Compound  Space group  Case  Method  Remark  Result
Hf6ZrIn2  P-62m  -  ML-DFT (r2SCAN)  -  bare plasma frequency ωpl 3.03 eV
EuNi5  P6/mmm  -  ML-DFT (r2SCAN)  -  formation energy per atom -0.14 eV/atom
monoclinic B12SnSi12S35  Cm  -  ML-r²SCAN+rVV10  -  shear modulus of elasticity 21.2 GPa
Ba2(PO4)I  Pbca  -  ML-r²SCAN+rVV10  -  effective mass of a hole (m*h) 2.64 m₀
monoclinic GdNiB5O10  P21/c  -  ML-r²SCAN+U  -  me* 44 m₀
monoclinic Ba6AgGa3  P21/m  -  ML-DFT (r2SCAN)  -  formation energy per atom -0.32 eV/atom
orthorhombic AuScSnSeS2  Cmcm  -  ML-DFT (r2SCAN)  -  electronic dielectric constant 12.3
amorphous Ge54Zr46 oxide  -  -  ML-DFT (r2SCAN)  a learned potential made the glass  total dielectric constant (electronic + ionic) 12.9
monoclinic MnSb4Se7  C2/m  -  ML-r²SCAN+rVV10  -  me* 0.204 m₀
C28H24NiN18  P-1  -  ML-r²SCAN+rVV10  -  shear modulus of elasticity 5.9 GPa
tetragonal Si5C4  P-4m2  -  ML-DFT (r2SCAN)  -  effective mass of a hole (m*h) 0.59 m₀
NaBC  P-6m2  (10-13) surface  ML-DFT (r2SCAN)  -  surface formation energy 1.03 J m⁻²